Values estimated by a neural network for known or invented materials:

| Crystal | Space group | Method | Result |
|---|---|---|---|
| Ca10(SbO4)6S | #147 | ML-DFT-r2SCAN | predicted hydrostatic deformation potential of the gap (dE_g/dlnV) -5.9 eV |
| C9H15N5O3 | #2 | ML-r²SCAN+rVV10 | magnetic moment per atom 0.00 μB per atom |
| Ba3In3Ge4 | #12 | ML-DFT-r2SCAN | abs. cross section per particle volume (small sphere in water, 400–700 nm) 12 μm²/μm³ |
| betaII-lithium zinc orthosilicate | - | ML-DFT-r2SCAN | minimum phonon thermal conductivity 1.8 W m⁻¹ K⁻¹ |